K$_{0.5}$Ag$_{0.5}$Ta$_{0.5}$Nb$_{0.5}$O$_3$/AgNbO$_3$ heterojunction on NdGaO$_3$(001) by an ML model of a dielectric-dependent hybrid + SOC (remark: this method failed a lab check) => valence band offset of the first layer with respect to the second layer -0.5 eV
MnPt in I-43d, (211) surface by ML-DFT-r2SCAN => surface energy per unit area 1.9 J/m2
tetragonal ZnIr$_2$Mo in P4/mmm, #123 by ML-DFT-r2SCAN => formation energy -0.3 eV per atom
CuIn2O4 in Cmce, (010) surface by ML-DFT-r2SCAN => ionization potential (IP) 6.2 eV
amorphous B$_{0.55}$Zr$_{0.45}$O$_{1.276}$N$_{0.299}$ by ML-DFT-r2SCAN (remark: a learned potential made the glass) => zero-frequency dielectric constant 13
NiRhO4 in P422, neutral O vacancy, O-rich by ML-DFT-r2SCAN => formation energy E$_f$ 1.3 eV
CoBi2 in C2/m by ML-PBEsol + SOC => intrinsic resistivity at 300 K 62 μΩ-cm
tetragonal SnZn$_2$Rh$_5$ in I4/mmm, #139 by ML-DFT-r2SCAN => bulk elastic modulus 210 GPa
(001)-oriented orthorhombic AgNb$_3$Si surface in Cmmm, #65 by an ML model of the study of adsorption in HSE06+D4 (starting from r2SCAN+rVV10's structures) => ΔE$_{ads}$(CO) at the HSE06-D4 level -2.8 eV
orthorhombic AgYSrTe$_3$ in Cmcm, #63, Sr-on-Te antisite defect by ML-r2SCAN+rVV10 with HSE06 band edges (remark: further charges may be stable) => charge-state transition level (0/1+) referenced to the VBM 1.0 eV
LaAs2P in P1 by ML-r2SCAN+rVV10 => formation energy -1.0 eV per atom
orthorhombic Zn$_3$Rb$_6$Si$_4$Ge$_5$ in Cmcm, #63 by ML-DFT-HSE06 => predicted VBM–CBM gap 1.2 eV